compound, space group, method, result
Sc4Zn12PdPt3, Cmm2, ML-DFT-r2SCAN, bulk modulus 115 GPa
Ti3C2H, P3m1, ML-DFT-r2SCAN, estimated band gap 0.00 eV